Predictions of a model fitted to DFT for possibly hypothetical materials:

Nb2Se on InAlP2(110) was studied in ML-r²SCAN with HSE06 band edges (remark: this method failed a lab check), where its n-type Schottky barrier height equals 1.06 eV.
Within ML-r²SCAN with HSE06 band edges, Mo on 4H-SiC(000-1) (remark: this method failed a lab check) is found to have an n-type Schottky barrier height of 1.29 eV.
a ZrOs/AlN(10-10) stack was studied in ML-r²SCAN with HSE06 band edges (remark: this method failed a lab check), where its n-type Schottky barrier height equals 2.45 eV.
a NbAu2/3C-SiC(110) stack was studied in ML-r²SCAN with HSE06 band edges (remark: this method failed a lab check), where its n-type Schottky barrier height equals 0.49 eV.
an AuGa/GaN(0001) stack was studied in ML-r²SCAN with HSE06 band edges (remark: this method failed a lab check), where its n-type Schottky barrier height equals 1.04 eV.
Within ML-r²SCAN with HSE06 band edges, a LaPt5/AlN(0001) stack (remark: this method failed a lab check) is found to have an n-type Schottky barrier height of 3.03 eV.
Within ML-r²SCAN with HSE06 band edges, a Pd2Ge/4H-SiC(000-1) stack (remark: this method failed a lab check) is found to have an n-type Schottky barrier height of 1.13 eV.
Within ML-r²SCAN with HSE06 band edges, a TiNi2Ga/N-terminated diamond(110) stack (remark: this method failed a lab check) is found to have an n-type Schottky barrier height of 2.50 eV.
Within ML-r²SCAN with HSE06 band edges, a Ni3Sn4/InAs(110) stack (remark: this method failed a lab check) is found to have an n-type Schottky barrier height of -0.35 eV.
Within ML-r²SCAN with HSE06 band edges, TaSi2 on GaN(10-10) (remark: this method failed a lab check) is found to have an n-type Schottky barrier height of 0.63 eV.
a Mo3Ge/3C-SiC(110) stack was studied in ML-r²SCAN with HSE06 band edges (remark: this method failed a lab check), where its n-type Schottky barrier height equals 0.53 eV.
a ReSi/4H-SiC(000-1) stack was studied in ML-r²SCAN with HSE06 band edges (remark: this method failed a lab check), where its n-type Schottky barrier height equals 1.56 eV.
a ZrNi2Si2/GaN(000-1) stack was studied in ML-r²SCAN with HSE06 band edges (remark: this method failed a lab check), where its n-type Schottky barrier height equals 0.24 eV.
a RhTe2/F-terminated diamond(100) stack was studied in ML-r²SCAN with HSE06 band edges (remark: this method failed a lab check), where its n-type Schottky barrier height equals 1.69 eV.
Within ML-r²SCAN with HSE06 band edges, a NiSi2/β-Ga2O3(100) stack (remark: this method failed a lab check) is found to have an n-type Schottky barrier height of 0.45 eV.
Within ML-r²SCAN with HSE06 band edges, a TaB2/c-BN(001) stack (remark: this method failed a lab check) is found to have an n-type Schottky barrier height of 2.74 eV.
a PdZn/AlGaN2(10-10) stack was studied in ML-r²SCAN with HSE06 band edges (remark: this method failed a lab check), where its n-type Schottky barrier height equals 2.21 eV.
a ScNi/Cd2SeTe(110) stack was studied in ML-r²SCAN with HSE06 band edges (remark: this method failed a lab check), where its n-type Schottky barrier height equals -0.37 eV.
YCu5 on AlP(001) was studied in ML-r²SCAN with HSE06 band edges (remark: this method failed a lab check), where its n-type Schottky barrier height equals 0.38 eV.
a Hf/F-terminated diamond(111) stack was studied in ML-r²SCAN with HSE06 band edges (remark: this method failed a lab check), where its n-type Schottky barrier height equals 0.72 eV.
Within ML-r²SCAN with HSE06 band edges, ErH2 on ZnS(110) (remark: this method failed a lab check; 4f levels left out) is found to have an n-type Schottky barrier height of 0.84 eV.
ScIr2 on β-Ga2O3(100) was studied in ML-r²SCAN with HSE06 band edges (remark: this method failed a lab check), where its n-type Schottky barrier height equals 0.25 eV.
a Sc3Si5/ZnO(0001) stack was studied in ML-r²SCAN with HSE06 band edges (remark: this method failed a lab check), where its n-type Schottky barrier height equals -0.60 eV.
a Ti3Ir/Si(100) stack, with B segregated at the interface was studied in ML-r²SCAN with HSE06 band edges (remark: this method failed a lab check), where its n-type Schottky barrier height equals 0.30 eV.
a PdCu3/diamond(100) stack was studied in ML-r²SCAN with HSE06 band edges (remark: this method failed a lab check), where its n-type Schottky barrier height equals 4.42 eV.
Within ML-r²SCAN with HSE06 band edges, a Nb3Ga2/c-BN(110) stack (remark: this method failed a lab check) is found to have an n-type Schottky barrier height of 2.99 eV.
Within ML-r²SCAN with HSE06 band edges, Ti2Pd3 on In2AsP(001) (remark: this method failed a lab check) is found to have an n-type Schottky barrier height of -0.03 eV.
Within ML-r²SCAN with HSE06 band edges, a Ru/diamond(100) stack (remark: this method failed a lab check) is found to have an n-type Schottky barrier height of 4.39 eV.
SrSi on diamond(001) was studied in ML-r²SCAN with HSE06 band edges (remark: this method failed a lab check), where its n-type Schottky barrier height equals 4.09 eV.
Within ML-r²SCAN with HSE06 band edges, a PdCu3/BeTe(001) stack (remark: this method failed a lab check) is found to have an n-type Schottky barrier height of 1.93 eV.
Within ML-r²SCAN with HSE06 band edges, a TiOs/Si(100) stack, with B segregated at the interface (remark: this method failed a lab check) is found to have an n-type Schottky barrier height of 0.39 eV.
Within ML-r²SCAN with HSE06 band edges, a HfGa3/Si(111) stack, with La segregated at the interface (remark: this method failed a lab check) is found to have an n-type Schottky barrier height of 0.36 eV.